Machine-learning estimates, not calculations

ML-predicted HSE06 gives the Fe interstitial and interstitial N on neighbouring sites in β-Ga2O3 (remark: shallow levels aren't counted) a location of ε(+3/+1) above the valence band edge of 1.5 eV.
surrogate HSE06 predicts that the La_Mg-Li_Mg complex in MgO (space group Fm-3m) (remark: shallow levels aren't counted) has a ε(+1/0) − E_V of 0.1 eV.
ML-predicted HSE06 predicts that Y at a site normally held by Mo directly beside Zr on the Mo sublattice in 2H-MoS2 (space group P63/mmc) (remark: shallow levels aren't counted) has a transition level above valence band (-1/-2) of 0.26 eV.
surrogate HSE06 predicts that the nearest-neighbour configuration of one As atom in place of a host O atom and Mn on the Hf sublattice in monoclinic HfO2 (remark: shallow levels aren't counted) has a transition level above valence band (-2/-3) of 3.69 eV.
surrogate HSE06 gives the Li_Al substitutional defect as a nearest neighbour of the Al vacancy in wurtzite AlN (remark: shallow levels aren't counted) a -3/-4 charge-state transition energy above the VBM of 3.18 eV.
estimated HSE06 predicts that Ag on C's site next to B on C's site in 4H-SiC (remark: shallow levels aren't counted) has a +2/+1 level relative to the VBM of 0.27 eV.
estimated HSE06 gives the nearest-neighbour configuration of the O monovacancy and the P_In substitutional defect in bixbyite In2O3 (remark: shallow levels aren't counted) a ε(+4/+2) referenced to the valence band edge of 1.85 eV.
ML-estimated HSE06 gives substitutional Ni on the Zr site in the first coordination shell of Mg at a site normally held by Zr in monoclinic ZrO2 (remark: shallow levels aren't counted) a ε(-3/-4) above the valence band maximum of 2.14 eV.
surrogate HSE06 gives Re occupying one Sc site immediately neighbouring the C_O substitutional defect in cubic Sc2O3 (remark: shallow levels aren't counted) a transition level above valence band (+4/+3) of 2.23 eV.
ML-estimated HSE06 gives Cu on Ga's site next to Mo on Ga's site in zinc-blende GaAs (remark: shallow levels aren't counted) a thermodynamic 0/-1 level above the valence band of 0.65 eV.
estimated HSE06 predicts that a complex of substitutional Ni on the Si sublattice and Pt at a Si site in silicon (remark: shallow levels aren't counted) has a E(+1/0) − E_VBM of 0.23 eV.
ML-HSE06 predicts that Mn at a Zn site paired with a Zn interstitial in zincite (ZnO) (remark: shallow levels aren't counted) has a (+2/+1) level measured from the valence band maximum of 2.15 eV.